Surrogate-model predictions

Crystal	Functional	Remark	Work of separation per unit area [J m-2]
Pm-3m LaPb3(110) deposited on Fm-3m Rb2PbCl6(110)	surrogate r2SCAN+rVV10	this method failed a lab check: work of separation	1.51